Rough figures, taken from calculations and perturbed at random

formula; symmetry; case; method; remark; result
monoclinic gallium oxide (Ga2O3); C2/m, no. 12; nitrogen diffusing interstitially, β-phase, triply positive; approximate hybrid DFT (HSE06); -; migration barrier along [0 1 0] 0.24 eV
monoclinic hafnium oxide; P21/c, no. 14; lutetium dopant on a hafnium site next to a tantalum dopant on a hafnium site; approximate hybrid DFT (HSE06); -; binding energy E_b (neutral defects, positive means attraction) 4.1 eV
wurtzite AlN; P63mc; Zr on Al's site next to a vacancy of Al; approximate hybrid DFT (HSE06); v_Al can rearrange into a lower defect; binding energy E_b (Zr_Al (q = +1) + Vac_Al (q = -1) → (Zr_Al–Vac_Al) (q = 0), positive means attraction) 1.45 eV
BeO; P63mc; Ge migration by the interstitial mechanism, wurtzite, charge 0; approximate DFT (r2SCAN); -; E_mig within the (0 0 1) plane 0.99 eV
α-quartz silica; P3221, no. 154; interstitial fluorine; approximate hybrid DFT (HSE06); F_i can rearrange into a lower defect; (0/-) thermodynamic transition level above the valence band edge 2.2 eV
zinc-blende cadmium telluride; -; phosphorus dopant on a tellurium site next to a cadmium vacancy defect; approximate hybrid DFT (HSE06); "the host may rearrange around P_Te–v_Cd(-1); P_Te–v_Cd can rearrange into a lower defect"; (-/2-) thermodynamic transition level above the valence band edge 0.84 eV
silicon-I; -; selenium substitutional next to interstitial nickel; approximate hybrid DFT (HSE06); -; (+/0) thermodynamic transition level above the valence band edge 1.1 eV
hexagonal silicon carbide (SiC); P63mc, no. 186; silicon-vacancy-assisted migration of silicon-site selenium, 4H, doubly negative; approximate DFT (r2SCAN); -; E_mig within the (0 0 1) plane 4.8 eV
hexagonal zinc oxide (ZnO); P63mc, no. 186; zirconium diffusing interstitially, wurtzite, net charge +4; approximate DFT (r2SCAN); In r2SCAN another form that isn't compact lies up to 0.4 eV below the one that the barrier counts from; E_mig within the (0 0 1) plane 1.43 eV
tetragonal strontium titanate; -; fluorine dopant on an oxygen site next to a magnesium dopant on a titanium site; approximate hybrid DFT (HSE06); "sensitive to the host's soft mode; the perfect host can distort, which the reference lacks; the host may rearrange around F_O–Mg_Ti(+1); the host may rearrange around Mg_Ti(0)"; binding energy E_b (F_O (q = +1) + Mg_Ti (q = 0) → (F_O–Mg_Ti) (q = +1), positive means attraction) -0.06 eV
cubic tantalum (Ta); Im-3m, no. 229; nitrogen diffusing interstitially, bcc; approximate DFT (r2SCAN); -; energy barrier for three-dimensional migration 1.34 eV
cubic cuprous oxide (Cu2O); Pn-3m, no. 224; sodium dopant on a copper site next to a zinc dopant on a copper site; approximate hybrid DFT (HSE06); -; binding energy E_b (Na_Cu (q = 0) + Zn_Cu (q = 0) → (Na_Cu–Zn_Cu) (q = 0), positive means attraction) 0.84 eV